Estimates, from a fitted model

Columns: ML-estimated elastic constant C12 [GPa]; ML-estimated θ_D [K]
Pm-3m SrMg<sub>0.2</sub>P<sub>0.8</sub>O<sub>3</sub> is 56, 498
Al<sub>0.784</sub>Ge<sub>0.016</sub>Co<sub>6.32</sub>W<sub>0.88</sub> is 170, 454
Gd0.5Ho0.5S is 25.8, 260
HoBa4Cd is 11.2, 126
Cd2Sn is 36.7, 176
I4<sub>1</sub>/a LiGaF<sub>4</sub> is 43.3, 412
Ti<sub>0.25</sub>Mn<sub>0.75</sub>Pt<sub>3</sub> is 181, 277
Ir2B is 233, 330
Mn<sub>2.2842</sub>Zn<sub>0.1458</sub>Fe<sub>0.47</sub>Ca<sub>0.12</sub>Al<sub>1.98</sub>Si<sub>3</sub>O<sub>12</sub> is 111, 723
Cs<sub>3</sub>HgI<sub>5</sub> is 6.5, 82.1
Ho<sub>2</sub>Cd<sub>3</sub>Sb<sub>2</sub>As<sub>2</sub> is 39.0, 205
W<sub>0.95</sub>Mo<sub>0.05</sub>O<sub>0.98</sub> is 182, 373
EuFeS<sub>2</sub> is 37.3, 263
KBr<sub>0.2</sub>Cl<sub>0.8</sub> is 7.3, 214
CsTaMnO<sub>5</sub> is 57, 331
Mn<sub>2</sub>Ge is 74, 360
K<sub>0.06</sub>Na<sub>0.94</sub>I is 8.8, 162
R-3 MgPt(FeO<sub>3</sub>)<sub>2</sub> is 145, 493
Ta<sub>0.3</sub>W<sub>0.7</sub> is 192, 340
BaHf<sub>2</sub>Tl<sub>8</sub>TeS<sub>8</sub> is 19.1, 145
K<sub>0.9977</sub>Au<sub>0.0023</sub> is 3.14, 86.8
Mg6Al3N7 is 90, 735
Mn<sub>3</sub>Al<sub>2</sub>(GeO<sub>4</sub>)<sub>3</sub> is 119, 607
LuFe<sub>2</sub>Cu<sub>2</sub>C is 91, 310